* Al(001) on LaInO3(010) (orthorhombic perovskite structure): ML-r²SCAN+rVV10 (remark: this method failed a lab check) work of separation 2.6 J/m2
* C8H21Cl2NOPdS2 in P-1: ML-r²SCAN+rVV10 average electron effective mass 8 m_0
* SrDy3Si4 in P21/m: ML-r2SCAN (remark: 4f levels left out) predicted bandgap energy 0.0 eV
* LaNbO4 in P2/c, La migration by the vacancy mechanism, charge: 3, path: the easiest: ML-r²SCAN on a learned potential's paths migration barrier 2.4 eV
* Fm-3m CaS(100) on I4/mmm Bi2O2Te(112): ML-r²SCAN+rVV10 (remark: this method failed a lab check) work of separation 0.6 J/m2
* HgxCd1−xTe (x = 0.5)/Cd0.5625Mg0.4375Se0.3125Te0.6875 heterojunction, (001) orientation, at the in-plane lattice constant of CdTe: ML-HSE06+SOC (remark: this method failed a lab check) valence band lineup (Hg0.5Cd0.5Te measured from Cd0.5625Mg0.4375Se0.3125Te0.6875) 0.6 eV
* Ba2AgGa3Ge4 in P-4m2: ML-r2SCAN shear modulus G 27 GPa
* Sr5GaCoBi6Pd2 in Imm2, (101)-oriented surface: ML-r²SCAN+rVV10 work function φ 3.5 eV
* CrNb8Mo3O32 in P1, (010) surface: ML-r2SCAN E_surf 0.7 J/m2
* Bi2Pd2O7 in Fd-3m: ML-HSE06 high-frequency dielectric constant 9
* K3Eu(AsO4)2 in P21/m: ML-r2SCAN (remark: without LO-TO splitting) highest-frequency Γ mode without LO–TO splitting 896 cm⁻¹
* film of Pnnm CuSe2 (010) on Pnma YScO3 (001): ML-r²SCAN+rVV10 with HSE06 band edges (remark: this method failed a lab check) n-type Schottky barrier height 4.3 eV
* KTlH2Cl4 in I422, (111)-oriented surface: ML-r²SCAN+rVV10 E_surf 0.2 J/m2
* glassy Ge34As16Se50: ML-r²SCAN+D3 (remark: a learned potential made the glass) formation energy E_f -0.1 eV/atom
* 1L Bi2Te3 on a Pd (111) electrode: ML-r²SCAN+rVV10 with HSE06 band edges (remark: this method failed a lab check) n-type Schottky barrier height -0.4 eV
* La4RuN in C2/m, (001)-oriented surface: ML-r2SCAN E_surf 0.5 J/m2
* orthorhombic perovskite HoGaO3, (120)-oriented surface: ML-r2SCAN E_surf 1.6 J/m2
* CuCdCr4Se8 in F-43m, (111)-oriented surface: an ML model of the study of adsorption in HSE06 (starting from r²SCAN+rVV10's structures) ΔE_ads(CO) at the HSE06 level -0.9 eV
* K3V2AsO8 in P1: ML-HSE06 predicted bandgap energy 4.3 eV
* glassy 53.6TiO2·34.6ZrO2·11.7Nb2O5: ML-r²SCAN+rVV10 (remark: a learned potential made the glass) elastic modulus 117 GPa
* amorphous Sb63Si25Ga12 oxide: ML-r²SCAN+rVV10 (remark: a learned potential made the glass) elastic modulus 68 GPa
* Tl12ZnCd2Se2S10 in Cmc21: ML-r²SCAN and r²SCAN+rVV10 high-frequency dielectric constant 9
* Pnma Sb2Se3 (100)/F-43m GaN (110): ML-r²SCAN+rVV10 (remark: this method failed a lab check) work of separation 0.6 J/m2
* MgHg3Te4 in P-43m, Pd on Hg's site: ML-DD-RSH-CAM (remark: further charges may be stable) charge-state transition level (+/0) referenced to the VBM 0.3 eV
* ordered Hf1.5Ti0.5SnC in P3m1: ML-HSE06 predicted bandgap energy 0.0 eV
* VCr2S4 in C2/m, (100)-oriented surface: ML-r2SCAN E_surf 1.1 J/m2
* LiMg15Zr3Ag3Os4 in P-42m, (001)-oriented surface: ML-r2SCAN E_surf 1.0 J/m2
* Cs3NaPtO4 in C2/c: ML-r2SCAN average electron effective mass 22 m_0
* film of PbTa on a-Al2O3: ML-r2SCAN (remark: a learned potential made the glass; this method failed a lab check) effective work function of the metal on the dielectric 4.3 eV
* C14H18Br2N2S2 in P-1: ML-r²SCAN+rVV10 average electron effective mass 4 m_0
* Co3Rh3Pt2 in Pmmm: ML-r2SCAN K_0 234 GPa
* LuIn5O4 in R-3m: ML-r2SCAN predicted bandgap energy 0.0 eV